Learned estimates of DFT results for known or invented materials:

According to ML-r2SCAN, VNb3Ga2 (Cmmm) has an ε_2 at 5 eV excluding the intraband (Drude) term of 10.6.
At the ML-r2SCAN level, MoInZn2 (P4/mmm) shows an ε_2 at 5 eV excluding the intraband (Drude) term of 13.9.